Approximate values: calculated results with some random noise added.

The approximate r2SCAN functional places the segregation energy at the deepest site for Ba in Mo at 650 K at -3.04 eV.
Approximate r2SCAN puts the segregation energy at the deepest site for W in Au at 650 K at about -0.48 eV.
Approximate r2SCAN segregation energy at the deepest site for Cl-doped Pd at 550 K: -1.08 eV.
Using approximate r2SCAN, we find that the segregation energy at the deepest site for Si-doped Ag at 550 K is about -0.58 eV.
Our approximate r2SCAN estimate of the segregation energy at the deepest site for Hg-doped Ag at 650 K is 0.0 eV.
The approximate r2SCAN result for the segregation energy at the deepest site of Se-doped Ru at 550 K is -1.7 eV.
For a system consisting of Bi-doped Pd at 700 K, the approximate r2SCAN segregation energy at the deepest site is about -0.51 eV.
